| crystal | method | remark | work of separation [J/m²] |
|---|---|---|---|
| Re(0001) on top of MgPdF₆(011̄2) | ML-r2SCAN+rVV10 | this method failed a lab check | 3.29 |
| R-3 YI3(0001) on Fm-3m NbN(100) | ML-r2SCAN+rVV10 | this method failed a lab check | 0.48 |
| TaGe₂(0001) on top of SrS(100) | ML-r2SCAN+rVV10 | this method failed a lab check | 0.90 |
| Pnma PtSi(011) on Pm-3m LuMg(111) | ML-r2SCAN+rVV10 | this method failed a lab check | 3.64 |